Predictions of a model fitted to DFT.

* amorphous Al$_{0.81}$P$_{0.11}$La$_{0.08}$O$_{1.61}$: ML-DFT (r2SCAN) (remark: a learned potential made the glass) static k value 9
* amorphous La56Ta25Hf14Al5 oxide: ML-DFT (r2SCAN) (remark: a learned potential made the glass) static k value 22
* amorphous Si$_{0.72}$Ca$_{0.28}$O$_{x}$N$_{y}$ (N/(N+O) = 0.54): ML-DFT (r2SCAN) (remark: a learned potential made the glass) static k value 9
* amorphous Ge$_{0.63}$Ta$_{0.37}$O$_{2.185}$: ML-DFT (r2SCAN) (remark: a learned potential made the glass) static k value 10
* amorphous Hf$_{0.81}$La$_{0.1}$Sr$_{0.09}$O$_{1.86}$: ML-DFT (r2SCAN) (remark: a learned potential made the glass) static k value 19
* amorphous Al$_{0.41}$Hf$_{0.33}$Si$_{0.18}$Zr$_{0.08}$O$_{x}$N$_{y}$ (N/(N+O) = 0.47): ML-DFT (r2SCAN) (remark: a learned potential made the glass) static k value 15
* amorphous Al$_{0.37}$Zr$_{0.37}$Sc$_{0.26}$O$_{1.685}$: ML-DFT (r2SCAN) (remark: a learned potential made the glass) static k value 17
* amorphous Zn–Al–Sn–Si–O (17.9 at.% Zn, 13.7 at.% Al, 6.2 at.% Sn, 3.7 at.% Si and 58.4 at.% O): ML-DFT (r2SCAN) (remark: a learned potential made the glass) static k value 11
* amorphous Ti$_{0.65}$Si$_{0.24}$Al$_{0.11}$O$_{1.945}$: ML-DFT (r2SCAN) (remark: a learned potential made the glass) static k value 16
* amorphous As$_{25}$Ga$_{22}$Ge$_{34}$Se$_{19}$: ML-DFT (r2SCAN) (remark: a learned potential made the glass) static k value 19
* amorphous Si$_{0.76}$Nb$_{0.19}$Hf$_{0.05}$O$_{2.095}$: ML-DFT (r2SCAN) (remark: a learned potential made the glass) static k value 5.6
* amorphous C$_{39}$Ge$_{44}$N$_{17}$ (ρ = 2.965 g/cm³): ML-DFT (r2SCAN) (remark: a learned potential made the glass) static k value 15
* amorphous La$_{0.5}$Nb$_{0.42}$Si$_{0.08}$O$_{1.96}$: ML-DFT (r2SCAN) (remark: a learned potential made the glass) static k value 21
* amorphous Ge43Hf8Te49: ML-DFT (r2SCAN) (remark: a learned potential made the glass) static k value 28
* amorphous Zn43Sn37Ga20 oxide: ML-DFT (r2SCAN) (remark: a learned potential made the glass) static k value 14
* amorphous Bi$_{0.83}$Ti$_{0.09}$Ba$_{0.08}$O$_{1.505}$: ML-DFT (r2SCAN) (remark: a learned potential made the glass) static k value 24
* amorphous Ag$_{19}$Ge$_{37}$S$_{12}$Se$_{32}$: ML-DFT (r2SCAN) (remark: a learned potential made the glass) static k value 22
* amorphous Al$_{0.61}$Hf$_{0.33}$Zr$_{0.06}$O$_{1.695}$: ML-DFT (r2SCAN) (remark: a learned potential made the glass) static k value 13
* amorphous As29Ge25Se46: ML-DFT (r2SCAN) (remark: a learned potential made the glass) static k value 12
* amorphous Y$_{0.73}$La$_{0.27}$O$_{1.5}$: ML-DFT (r2SCAN) (remark: a learned potential made the glass) static k value 20
* amorphous Sn$_{0.48}$W$_{0.26}$In$_{0.2}$Zn$_{0.06}$O$_{2.1}$: ML-DFT (r2SCAN) (remark: a learned potential made the glass) static k value 14
* amorphous Te$_{0.98}$B$_{0.02}$O$_{x}$N$_{y}$ (N/(N+O) = 0.5): ML-DFT (r2SCAN) (remark: a learned potential made the glass) static k value 23
* amorphous Ag$_{15}$Sb$_{25}$Se$_{60}$: ML-DFT (r2SCAN) (remark: a learned potential made the glass) static k value 26
* amorphous As$_{27}$Hf$_{33}$Te$_{40}$: ML-DFT (r2SCAN) (remark: a learned potential made the glass) static k value 21
* amorphous Sr$_{0.75}$Si$_{0.25}$O$_{1.25}$: ML-DFT (r2SCAN) (remark: a learned potential made the glass) static k value 12
* amorphous Si48Ge29P23 oxide: ML-DFT (r2SCAN) (remark: a learned potential made the glass) static k value 4.7
* amorphous Hf$_{0.54}$Zr$_{0.33}$Lu$_{0.13}$O$_{1.935}$: ML-DFT (r2SCAN) (remark: a learned potential made the glass) static k value 20
* amorphous Zn82Hf18 oxide: ML-DFT (r2SCAN) (remark: a learned potential made the glass) static k value 14
* amorphous Ge14Te16S44Se26: ML-DFT (r2SCAN) (remark: a learned potential made the glass) static k value 9
* amorphous Ag71Ba22In7 oxide: ML-DFT (r2SCAN) (remark: a learned potential made the glass) static k value 16
* amorphous Te$_{0.69}$Y$_{0.2}$Zr$_{0.11}$O$_{1.9}$: ML-DFT (r2SCAN) (remark: a learned potential made the glass) static k value 18
* amorphous Bi79Al21 oxide: ML-DFT (r2SCAN) (remark: a learned potential made the glass) static k value 22